{"formula": "In0.125Al0.875P/In0.125Al0.875As on In0.375Al0.625P(001)", "xc": "ML-HSE06 + SOC", "remark": "this method failed a lab check", "ΔEv (first layer relative to the second layer) [eV]": -0.50}
{"formula": "Si0.75Ge0.25/Si0.15625Ge0.84375 on AlP(001)", "xc": "ML-HSE06 + SOC", "remark": "this method failed a lab check", "ΔEv (first layer relative to the second layer) [eV]": -0.66}
{"formula": "junction between InSb0.25As0.75 and In0.75Al0.25As0.9375Sb0.0625, strained to GaAs (001)", "xc": "ML-HSE06 + SOC", "remark": "this method failed a lab check", "ΔEv (first layer relative to the second layer) [eV]": 0.46}
{"formula": "junction between Ge0.3125Si0.6875 and Ge0.1875Si0.8125, strained to Si (001)", "xc": "ML-HSE06 + SOC", "remark": "this method failed a lab check", "ΔEv (first layer relative to the second layer) [eV]": 0.13}
{"formula": "junction between Al0.75In0.25As and AlSb0.25As0.75, strained to InP (001)", "xc": "ML-HSE06 + SOC", "remark": "this method failed a lab check", "ΔEv (first layer relative to the second layer) [eV]": -0.17}
{"formula": "junction between Hg0.4375Zn0.5625S0.625Se0.0625Te0.3125 and Ga0.875Al0.125As, strained to InP (001)", "xc": "ML-HSE06 + SOC", "remark": "this method failed a lab check", "ΔEv (first layer relative to the second layer) [eV]": -0.42}
{"formula": "junction between CdTe0.375S0.625 and MgTe0.5625S0.4375, strained to InP (001)", "xc": "ML-HSE06 + SOC", "remark": "this method failed a lab check", "ΔEv (first layer relative to the second layer) [eV]": 0.26}
{"formula": "Si0.8125Ge0.0625Sn0.125/Si0.9375Ge0.0625 on Si(110)", "xc": "ML-HSE06 + SOC", "remark": "this method failed a lab check", "ΔEv (first layer relative to the second layer) [eV]": 0.52}
{"formula": "junction between Ga0.75In0.25As and In0.25Al0.75As0.875Sb0.125, strained to GaAs (001)", "xc": "ML-HSE06 + SOC", "remark": "this method failed a lab check", "ΔEv (first layer relative to the second layer) [eV]": 0.15}
{"formula": "junction between Si0.78125Ge0.125Sn0.09375 and Ge, strained to Si0.65625Ge0.34375 (110)", "xc": "ML-HSE06 + SOC", "remark": "this method failed a lab check", "ΔEv (first layer relative to the second layer) [eV]": -0.54}
{"formula": "junction between ZnTe0.5S0.5 and GaP0.4375As0.5625, strained to GaAs (001)", "xc": "ML-HSE06 + SOC", "remark": "this method failed a lab check", "ΔEv (first layer relative to the second layer) [eV]": -0.25}
{"formula": "CdSe/GaAs0.5P0.5 on GaAs(001)", "xc": "ML-HSE06 + SOC", "remark": "this method failed a lab check", "ΔEv (first layer relative to the second layer) [eV]": -0.43}